Calculated results with some random noise added

Formula; Symmetry; Case; Theory; Remark; Result
alpha-quartz SiO2; P3221; nearest-neighbor pair of substitutional Mg on the Si sublattice and a Ga_Si substitution; approximate HSE06; Ga_Si–Mg_Si(-3) may not be converged; binding energy of the pair in charge state -3 -1.58 eV
α-BeO; -; single Be vacancy directly beside one Li atom in place of a host Be atom; approximate HSE06; Li_Be–v_Be can rearrange into a lower defect; binding energy for Li_Be(-1) + v_Be(-2) → Li_Be–v_Be(-3) -1.32 eV
beta-Ga2O3; C2/m; zirconium substituting for gallium beside substitutional iron on the gallium sublattice; approximate HSE06; -; complex binding energy, Fe_Ga(-1) + Zr_Ga(+1) → Fe_Ga–Zr_Ga(0) 0.79 eV
crystalline InGaZnO4, with Ga and Zn ordered in rows; -; Mg_Zn-V_O pair; approximate HSE06; -; pair binding energy for a Fermi level at the valence band's top -0.42 eV
bixbyite Y2O3; -; Hf_Y-H_i complex; approximate HSE06; -; binding energy of the -1 complex 0.05 eV
beta-Si3N4; P63/m; P at a site normally held by Si immediately neighbouring one Ti atom in place of a host Si atom; approximate HSE06; "some electrons of P_Si–Ti_Si(-5) may be the host's own; P_Si–Ti_Si(-5) may not be converged; some electrons of P_Si(-3) may be the host's own"; binding energy of the complex formed via P_Si(-3) + Ti_Si(-2) → P_Si–Ti_Si(-5) -1.36 eV
monoclinic HfO2; P21/c; 1NN complex of a single Si atom replacing Hf with a single W atom replacing Hf; approximate HSE06; -; binding energy (Fermi level at the host's own trapped hole's level) 0.52 eV
diamond-cubic Ge; Fd-3m; S on Ge's site next to S on Ge's site; approximate HSE06; -; binding energy in the neutral charge state 1.6 eV
B4 ZnO; -; magnesium atom occupying a zinc site paired with a sulfur atom occupying an oxygen site; approximate HSE06; the host may rearrange around S_O(+2); complex binding energy, Mg_Zn(0) + S_O(+2) → Mg_Zn–S_O(+2) 0.11 eV
m-ZrO2; -; F on O's site next to interstitial H; approximate HSE06; -; pair binding energy for a Fermi level at the host's own trapped hole's level -0.28 eV
α-Al2O3; -; Si substituting for Al in the first coordination shell of Si at a site normally held by Al; approximate HSE06; -; fixed-charge binding energy for Si_Al(+1) + Si_Al(+1) → Si_Al–Si_Al(+2) -0.8 eV
Hf0.5Zr0.5O2 in hafnia's polar orthorhombic form, with Hf and Zr in alternate (001) planes; -; complex of fluorine substituting for oxygen and a hafnium vacancy; approximate HSE06; "the host may rearrange around F_O–v_Hf(0); F_O–v_Hf can rearrange into a lower defect; the host may rearrange around v_Hf(-1); v_Hf can rearrange into a lower defect"; association energy for F_O(+1) + v_Hf(-1) → F_O–v_Hf(0) 0.52 eV